Machine-learning estimates (not simulated directly):

Within ML-DFT (r2SCAN), monoclinic Sc<sub>8</sub>Ni<sub>2</sub>In (C2/m, No. 12) is found to have an absorption cross section per unit volume of a small sphere in water from 400 to 700 nm of 18.0 μm²/μm³.